Estimates from a network trained on simulations for possibly hypothetical materials:

According to ML-r2SCAN with HSE06 band edges, RhPb2 on H-terminated diamond(001) (remark: this method failed a lab check) has an electron barrier of 4.91 eV.
At the ML-DFT-r2SCAN level, Li$_{2}$Sc$_{2}$HfC$_{2}$O$_{2}$ in R-3m shows an estimated band gap of 0.24 eV.
At the ML-DFT-r2SCAN level, CdZn$_{3}$S$_{4}$ in P-43m (at 300 K) shows an isotopically pure lattice thermal conductivity of 15.5 W/(m K).
At the ML-r2SCAN+rVV10 level, a-Ba$_{27}$Ge$_{11}$Se$_{62}$ (remark: a learned potential made the glass) shows a density of 4.94 g/cm³.
According to ML-r2SCAN+rVV10, a-(La$_{2}$O$_{3}$)$_{0.559}$(Y$_{2}$O$_{3}$)$_{0.243}$(TiO$_{2}$)$_{0.198}$ (remark: a learned potential made the glass) has a Young's modulus of 88 GPa.
At the ML-DFT-r2SCAN level, Ti3Pd4Sb4 in I-42m (remark: without LO-TO splitting) shows a highest zone-center phonon of 251 cm-1.
According to ML-DFT-r2SCAN, Ti$_{4}$NbGa$_{3}$ in I4/mmm has a plasma frequency of 2.16 eV.
At the ML-r2SCAN+rVV10 level, Mg$_{2}$Al$_{3}$ZnAg$_{3}$Te$_{9}$ in P3 shows a mean lattice thermal conductivity with one isotope of each element at 300 K by the Boltzmann equation in r2SCAN of 1.64 W/(m K).
At the ML-r2SCAN+rVV10 with HSE06 band edges level, the In(001) [I4/mmm]/HfS$_{2}$(0001) [P-3m1] interface (remark: this method failed a lab check) shows an electron barrier of 0.24 eV.
At the ML-r2SCAN with HSE06 band edges level, Cr vacancy in RbGaCr2O8 in C2/m (remark: further charges may be stable) shows a transition level above valence band (0/-1) of 3.42 eV.
According to ML-DFT-HSE06, the (100) surface of Ca5Sb2As2 in Cmce (from the bulk band edges) has an ionization potential of 4.69 eV.
According to ML-DFT-r2SCAN, Mg2Ru5Ge4 in Fmmm has a resistivity at 300 K of 73 μΩ cm.